{"compound": "V2C on α-Ga2O3(0001)", "method": "ML-r2SCAN with HSE06 band edges", "remark": "this method failed a lab check", "p-type Schottky barrier height [eV]": 4.49}
{"compound": "Ni (111)/Nb-terminated aluminium diboride-type NbB₂ (0001)", "method": "ML-r2SCAN+rVV10", "remark": "this method failed a lab check", "work of adhesion (capped at twice the metal surface energy) [J m⁻²]": 4.97}